Machine-learning estimates, not calculations

{"compound": "h-BN", "space_group": "P63/mmc", "system": "As_N-Ta_B complex", "method": "estimated HSE06", "energy lowering upon pairing, As_N(0) + Ta_B(+1) → As_N–Ta_B(+1) [eV]": 1.37}
{"compound": "silicon", "system": "nearest-neighbor pair of a Cu_i interstitial and P replacing a Si atom", "method": "ML-estimated HSE06", "binding energy for E_F pinned at mid-gap [eV]": -0.41}
{"compound": "MgO", "space_group": "Fm-3m", "system": "Sc_Mg-Li_i complex", "method": "estimated HSE06", "binding energy evaluated at the valence band's top [eV]": -0.49}
{"compound": "cubic Y2O3", "system": "Ge atom occupying an Y site paired with P replacing an O atom", "method": "ML-HSE06", "pair binding energy for a Fermi level at the conduction band's bottom [eV]": 0.32}
{"compound": "α-Ge", "system": "O atom occupying a Ge site beside O on the Ge site", "method": "surrogate HSE06", "neutral complex dissociation energy [eV]": 2.57}
{"compound": "HfO2", "space_group": "Pca21", "system": "complex of Re substituting for Hf and an extra, interstitial K atom", "method": "surrogate HSE06", "complex binding energy for total charge -3 [eV]": 1.54}
{"compound": "quartz-type GeO2", "system": "B on Ge's site next to interstitial Li", "method": "ML-predicted HSE06", "binding energy (positive if they attract) (between neutral defects) [eV]": 5.14}
{"compound": "α-Al2O3", "space_group": "R-3c", "system": "C on Al's site next to interstitial Li", "method": "ML-HSE06", "neutral-state association energy [eV]": 4.67}